Surrogate-model predictions

baddeleyite (ZrO2), Zr(O)-F(i) associate
functional: ML-predicted DFT-HSE06
remark: shallow levels aren't counted
(+/0) level relative to the valence band maximum: 3.83 eV

4H-SiC (P6_3mc), migration of the K(Si)–Vac(Si) pair, singly positive
functional: ML-predicted DFT-r2SCAN
migration barrier: 5.03 eV

zinc-blende ZnS (F-43m), vacancy of S next to interstitial Mn
functional: ML-predicted DFT-HSE06
pairing energy (Vac(S)^2+ + Mn(i)^+ -> (Vac(S)–Mn(i))^3+, isolated defects minus complex): -0.22 eV

GaN, migration of the arsenic interstitial, net charge +5
functional: ML-DFT-r2SCAN
migration barrier: 2.02 eV

cubic Y2O3 (Ia-3), La on Y's site next to P on Y's site
functional: ML-estimated DFT-HSE06
remark: shallow levels aren't counted
(2+/0) level's depth below the conduction band minimum: 1.91 eV

bixbyite In2O3 (Ia-3), migration of the carbon interstitial, doubly negative
functional: ML-DFT-r2SCAN
migration barrier: 1.92 eV

β-Si3N4, C(Si)-Nb(Si) associate
functional: estimated DFT-HSE06
remark: shallow levels aren't counted
(3-/4-) level relative to the valence band maximum: 5.69 eV

AlN, Ge(Al)-Mo(Al) associate
functional: ML-estimated DFT-HSE06
pairing energy (neutral defects, isolated defects minus complex): 1.2 eV